Rough figures, taken from calculations and perturbed at random.

If approximate r2SCAN is used for migration of the Ni$_{\mathrm{Zr}}$–V$_{\mathrm{Zr}}$ pair in rock-salt zirconium mononitride, the resulting top of the highest hop in which the guest moves is 2.6 eV.
For migration of the Pt$_{\mathrm{Ta}}$–V$_{\mathrm{Ta}}$ pair in WC-type tantalum mononitride, the top of the highest hop in which the guest moves at the approximate r2SCAN level of theory is 2.5 eV.
Our approximate r2SCAN estimate of the top of the highest hop in which the guest moves for migration of the F$_{\mathrm{O}}$–V$_{\mathrm{O}}$ pair in bixbyite scandia (3+ charge state) (remark: The guest and the vacancy have formal charges of one sign, so they may repel, and be kept together only by the definition) is 0.9 eV.
This section concerns migration of the F$_{\mathrm{O}}$–V$_{\mathrm{O}}$ pair in wurtzite beryllia (3+ charge state) (remark: The guest and the vacancy have formal charges of one sign, so they may repel, and be kept together only by the definition), whose top of the highest hop in which the guest moves in approximate HSE06 is 1.47 eV.
The short answer is that the approximate HSE06 top of the highest hop in which the guest moves for Sn migration by the vacancy mechanism in BAs (F-43m, zinc-blende, on B's site, paired with a vacancy of B, charge -2) (remark: The r2SCAN search in 216 sites also met a path whose top is at only about 3.6 eV) is 1.18 eV.
In the approximate r2SCAN description of migration of the Ru$_{\mathrm{Ti}}$–V$_{\mathrm{Ti}}$ pair in rock-salt titanium mononitride (remark: The lowest form has the vacancy as far from the guest as the definition allows, so they may repel, and be kept together only by the definition), the top of the highest hop in which the guest moves is about 3.44 eV.
Turning to migration of the S$_{\mathrm{O}}$–V$_{\mathrm{O}}$ pair in α-quartz germania (2+ charge state), the approximate r2SCAN top of the highest hop in which the guest moves amounts to about 2.10 eV.
Evaluating the top of the highest hop in which the guest moves for Ga migration by the vacancy mechanism in Sc2O3 (Ia-3, bixbyite, on Sc's site, paired with a vacancy of Sc, charge -3) with approximate r2SCAN gives 2.3 eV.
The predicted top of the highest hop in which the guest moves for migration of the Al$_{\mathrm{Nb}}$–V$_{\mathrm{Nb}}$ pair in bcc niobium metal, using approximate r2SCAN, is about 0.80 eV.
For a system consisting of migration of the Y$_{\mathrm{In}}$–V$_{\mathrm{In}}$ pair in zinc-blende indium(III) phosphide (3- charge state), the approximate HSE06 top of the highest hop in which the guest moves is about 0.0 eV.
